| compound | symmetry | system | method | remark | result |
|---|---|---|---|---|---|
| Fm-3m Pb(111) on Cmc21 Si2N2O(010) | - | - | ML-r2SCAN+rVV10 | this method failed a lab check | interface separation energy 1.16 J/m^2 |
| MgBi₄O₈ | P-1, No. 2 | (001) surface plane, from the bulk band edges | ML-DFT-r2SCAN | - | ionization potential (IP) 4.68 eV |